Estimated by a model fitted to DFT

At the ML-r²SCAN+rVV10 level, yttrium nitride (100) covered by magnesium germanium phosphide (001) shows an ideal work of separation (W_sep) of 1.4 J/m2. According to ML-r²SCAN+rVV10, Pt3Sn(111) bonded to Ru-terminated ruthenium monosilicide (111) (remark: this method has passed no lab check, and failed one on pairs that react) has a separation work of 3.1 J/m2. According to ML-r²SCAN+rVV10, hexagonal niobium nitride (10-11) covered by TbHg(100) has an ideal work of separation (W_sep) of 3.4 J/m2. According to ML-r²SCAN+rVV10, magnesium ditelluride (100) covered by aluminum(110) (remark: this method failed a lab check: work of separation) has an ideal work of separation (W_sep) of 0.7 J/m2. According to ML-r²SCAN+rVV10, Nb2B3(111) covered by cubic tantalum nitride (100) has an ideal work of separation (W_sep) of 3.4 J/m2. According to ML-r²SCAN+rVV10, Ba2ZnSb2(010) covered by yttrium nitride (100) has an ideal work of separation (W_sep) of 0.6 J/m2. According to ML-r²SCAN+rVV10, silicon(111) covered by Ti3AlN(111) (remark: this method failed a lab check: work of separation) has an ideal work of separation (W_sep) of 3.3 J/m2. At the ML-r²SCAN+rVV10 level, barium orthostannate (001) covered by lead telluride (100) shows an ideal work of separation (W_sep) of 0.5 J/m2. At the ML-r²SCAN+rVV10 level, BiCuS2(001) covered by sodium(100) (remark: this method failed a lab check: work of separation) shows an ideal work of separation (W_sep) of 1.1 J/m2. According to ML-r²SCAN+rVV10, Immm Ti3B4(001) on Cccm SrGa2Te4(010) (remark: this method failed a lab check: work of separation) has an ideal work of separation (W_sep) of 1.1 J/m2. According to ML-r²SCAN+rVV10, lithium bromide (100) covered by VRh3(110) (remark: this method failed a lab check: work of separation) has an ideal work of separation (W_sep) of 0.9 J/m2. According to ML-r²SCAN+rVV10, K2HgO2(001) covered by copper indium sulfide (101) has an ideal work of separation (W_sep) of 0.3 J/m2. At the ML-r²SCAN+rVV10 level, RbLuSe2(0001) covered by cubic cadmium selenide (110) shows an ideal work of separation (W_sep) of 0.3 J/m2. According to ML-r²SCAN+rVV10, cadmium(0001) covered by Ag3Sn(001) has an ideal work of separation (W_sep) of 1.2 J/m2. At the ML-r²SCAN+rVV10 level, 4H silicon carbide (11-20) covered by BiGaO3(001) shows an ideal work of separation (W_sep) of 2.2 J/m2. According to ML-r²SCAN+rVV10, aluminum fluoride (01-12) covered by niobium diarsenide (001) (remark: this method failed a lab check: work of separation) has an ideal work of separation (W_sep) of 0.9 J/m2.